Approximate values from a learned model for known or invented materials (not calculations)

With ML-r²SCAN+rVV10, we obtain for a neutral Al vacancy in Al8Zn5Cd2S19 (space group C2/m) (Al-rich) a ΔEf of 4.98 eV.